Q: What does ML-r2SCAN+rVV10 with HSE06 band edges give for Nb(110) on WO3(010) (monoclinic tungsten trioxide structure)?
A: The E$_{c}$ − E$_{F}$ at the interface is -0.14 eV.

Task: estimate the ML-r2SCAN+rVV10 with HSE06 band edges result for Ti(0001) on TiO2(100) (rutile structure).
Answer: E$_{c}$ − E$_{F}$ at the interface 0.32 eV

Task: estimate the ML-r2SCAN+rVV10 with HSE06 band edges result for Bi$_{2}$O$_{3}$(−101) covered by CuZn(110).
Answer: E$_{c}$ − E$_{F}$ at the interface 1.50 eV

Task: estimate the ML-r2SCAN+rVV10 with HSE06 band edges result for CaSnO$_{3}$(001) covered by Au(001).
Answer: E$_{c}$ − E$_{F}$ at the interface 1.30 eV

Q: What does ML-r2SCAN+rVV10 with HSE06 band edges give for Au(001) on NaF(110) (rock salt structure)?
A: The E$_{c}$ − E$_{F}$ at the interface is 4.48 eV.

Q: What does ML-r2SCAN+rVV10 with HSE06 band edges give for SnO$_{2}$(101) covered by Ni(001)?
A: The E$_{c}$ − E$_{F}$ at the interface is 0.01 eV.

Task: estimate the ML-r2SCAN+rVV10 with HSE06 band edges result for NiAl(110) on Si2N2O(110) (sinoite structure).
Answer: E$_{c}$ − E$_{F}$ at the interface 4.05 eV

Task: estimate the ML-r2SCAN+rVV10 with HSE06 band edges result for CuAlO$_{2}$(01−12) covered by CuZn(110).
Answer: E$_{c}$ − E$_{F}$ at the interface 1.74 eV

Q: What does ML-r2SCAN+rVV10 with HSE06 band edges give for CaMoO$_{4}$(001) covered by CuZn(110)?
A: The E$_{c}$ − E$_{F}$ at the interface is 0.60 eV.

Q: What does ML-r2SCAN+rVV10 with HSE06 band edges give for BaO(001) covered by Bi(0001)?
A: The E$_{c}$ − E$_{F}$ at the interface is 1.91 eV.

Q: What does ML-r2SCAN+rVV10 with HSE06 band edges give for Zr-terminated CaZrO$_{3}$(010) covered by Rh(001)?
A: The E$_{c}$ − E$_{F}$ at the interface is 2.73 eV.

Task: estimate the ML-r2SCAN+rVV10 with HSE06 band edges result for LaGaO$_{3}$(120) covered by Re(0001).
Answer: E$_{c}$ − E$_{F}$ at the interface 2.26 eV

Q: What does ML-r2SCAN+rVV10 with HSE06 band edges give for LiTaO$_{3}$(11−20) covered by Ni(111)?
A: The E$_{c}$ − E$_{F}$ at the interface is 1.56 eV.

Task: estimate the ML-r2SCAN+rVV10 with HSE06 band edges result for BaWO$_{4}$(001) covered by Pb(111).
Answer: E$_{c}$ − E$_{F}$ at the interface 2.02 eV

Task: estimate the ML-r2SCAN+rVV10 with HSE06 band edges result for LaInO$_{3}$(010) covered by Au(001).
Answer: E$_{c}$ − E$_{F}$ at the interface 2.59 eV

Q: What does ML-r2SCAN+rVV10 with HSE06 band edges give for Hf-terminated SrHfO$_{3}$(101) covered by Sn(100)?
A: The E$_{c}$ − E$_{F}$ at the interface is 2.40 eV.